Estimates from a network trained on simulations for materials that may not exist (not simulated directly)

[ML-r2SCAN+rVV10 and r2SCAN] Au2NiSiTe3S [No. 1]: largest harvesting figure = 1.92 GPa
[ML-r2SCAN+rVV10 and r2SCAN] BaCu2Pd3RuS7 [I222]: largest harvesting figure = 0.51 GPa
[ML-r2SCAN+rVV10 and r2SCAN] Ga2S3 [No. 44]: largest harvesting figure = 0.76 GPa
[ML-r2SCAN] Zn2Cs2Si2As5P2 [No. 5]: largest harvesting figure = 0.31 GPa